Estimated by a model fitted to DFT

surrogate r²SCAN+rVV10 predicts that zirconium(10-11)/Zr<sub>3</sub>Al<sub>3</sub>C<sub>5</sub>(0001) has an interfacial work of separation of 3.8 J/m^2.
surrogate r²SCAN+rVV10 predicts that P4mm BaTiO3(100) on Cmc21 BaMgF4(010) has an interfacial work of separation of 1.1 J/m^2.
surrogate r²SCAN+rVV10 predicts that R-3m NaN3(01-12) on P42/mnm SnO2(101) has an interfacial work of separation of 0.7 J/m^2.
surrogate r²SCAN+rVV10 predicts that SmRh(111)/disilicon dinitride oxide (100) (remark: this method failed a lab check: work of separation) has an interfacial work of separation of 3.3 J/m^2.
surrogate r²SCAN+rVV10 gives P-62m Pd2Si(10-10) on I41/amd TbVO4(110) (remark: this method failed a lab check: work of separation) an interfacial work of separation of 1.1 J/m^2.
surrogate r²SCAN+rVV10 predicts that LiTl(110)/sodium peroxide (10-10) (remark: this method failed a lab check: work of separation) has an interfacial work of separation of 1.3 J/m^2.
surrogate r²SCAN+rVV10 gives Ni<sub>3</sub>Sn<sub>4</sub>(100)/tantalum nitride (11-20) (P-6m2) an interfacial work of separation of 3.7 J/m^2.
surrogate r²SCAN+rVV10 gives scandium diboride (10-11)/Ga<sub>4</sub>GeO<sub>8</sub>(20-1) (remark: this method failed a lab check: work of separation) an interfacial work of separation of 1.1 J/m^2.
surrogate r²SCAN+rVV10 gives lead(111) deposited on Ta-terminated aluminium diboride-type tantalum diboride (0001) (remark: this method has passed no lab check, and failed one on pairs that react) an interfacial work of separation of 2.6 J/m^2.
surrogate r²SCAN+rVV10 gives Pm-3m TiRe(110) on P-62m Pd2Si(10-10) an interfacial work of separation of 4.5 J/m^2.
surrogate r²SCAN+rVV10 predicts that aluminum niobate (20-1)/thallium(III) fluoride (010) has an interfacial work of separation of 0.9 J/m^2.
surrogate r²SCAN+rVV10 predicts that P-6m2 TaN(11-20) on Fm-3m ScS(100) has an interfacial work of separation of 2.1 J/m^2.
surrogate r²SCAN+rVV10 predicts that Cr(110) on YTaO4(010) (M′-fergusonite structure) (remark: this method failed a lab check: a work of adhesion's change between two substrates) has an interfacial work of separation of 1.5 J/m^2.
surrogate r²SCAN+rVV10 gives silicon carbide (100) (F-43m)/BeO<sub>2</sub>H<sub>2</sub>(011) an interfacial work of separation of 1.7 J/m^2.
surrogate r²SCAN+rVV10 gives P-6m2 MoP(10-10) on Fm-3m LaH2(110) an interfacial work of separation of 2.3 J/m^2.
surrogate r²SCAN+rVV10 gives ruthenium(10-11)/disilicon dinitride oxide (100) (remark: this method failed a lab check: work of separation) an interfacial work of separation of 2.8 J/m^2.
surrogate r²SCAN+rVV10 predicts that Pm-3m TiRe(100) on Im-3m Mo(100) has an interfacial work of separation of 8.7 J/m^2.
surrogate r²SCAN+rVV10 gives NbPd<sub>3</sub>(001)/TmMg(110) an interfacial work of separation of 3.8 J/m^2.
surrogate r²SCAN+rVV10 predicts that tantalum disilicide (10-10)/molybdenum monoboride (001) has an interfacial work of separation of 3.5 J/m^2.
surrogate r²SCAN+rVV10 predicts that P6/mmm LaZn5(11-21) on P2/c MgWO4(010) (remark: this method failed a lab check: work of separation) has an interfacial work of separation of 0.9 J/m^2.
surrogate r²SCAN+rVV10 gives P42/nmc ZrO2(100) on Pna21 BeSiN2(010) an interfacial work of separation of 2.3 J/m^2.
surrogate r²SCAN+rVV10 predicts that Fm-3m Rh(100) on R-3m CdCN2(01-12) (remark: this method failed a lab check: work of separation) has an interfacial work of separation of 1.6 J/m^2.
surrogate r²SCAN+rVV10 gives holmium arsenide (100)/titanium carbide (100) an interfacial work of separation of 1.2 J/m^2.
surrogate r²SCAN+rVV10 gives Zr<sub>3</sub>Al<sub>3</sub>C<sub>5</sub>(0001)/platinum(110) an interfacial work of separation of 4.6 J/m^2.
surrogate r²SCAN+rVV10 gives NbRu(101)/osmium monosilicide (100) (remark: this method failed a lab check: work of separation) an interfacial work of separation of 5.1 J/m^2.
surrogate r²SCAN+rVV10 gives Mo<sub>2</sub>GaC(10-12)/sodium bifluoride (01-12) (remark: this method failed a lab check: work of separation) an interfacial work of separation of 0.6 J/m^2.
surrogate r²SCAN+rVV10 gives ruthenium(0001) deposited on carbon(001) (diamond type) (remark: this method failed its lab check) an interfacial work of separation of 4 J/m^2.
surrogate r²SCAN+rVV10 predicts that TiRe(100)/titanium(10-10) has an interfacial work of separation of 6.3 J/m^2.
surrogate r²SCAN+rVV10 gives F-43m CdTe(110) on I-42d ZnSnAs2(110) an interfacial work of separation of 0.5 J/m^2.
surrogate r²SCAN+rVV10 gives thorium diselenide (100)/ruthenium ditelluride (100) an interfacial work of separation of 0.6 J/m^2.
surrogate r²SCAN+rVV10 predicts that Hf<sub>3</sub>AlN(010)/titanium(III) oxide (0001) has an interfacial work of separation of 3 J/m^2.
surrogate r²SCAN+rVV10 gives I4/mmm MoSi2(101) on F-43m InAs(110) (remark: this method failed a lab check: work of separation) an interfacial work of separation of 1.6 J/m^2.